At the ML-r²SCAN level, the (8-3-52) surface of DyAgTl2 (R-3) shows an E_surf of 0.74 J/m^2.
According to ML-r²SCAN, the (001) face of SrCuAs2 (Cmcm, No. 63) has an E_surf of 0.63 J/m^2.